Predictions of a model fitted to DFT for materials that may not exist (not calculations):

When FeCr2Se3S (P41) is calculated with ML-HSE06+D3, the predicted band gap is 1.31 eV.

We ran ML-r2SCAN+rVV10 with HSE06 band edges on the tetragonal V5Si3(110)/cubic GaN(110) contact (remark: this method failed a lab check) and found that its electron barrier is 0.69 eV.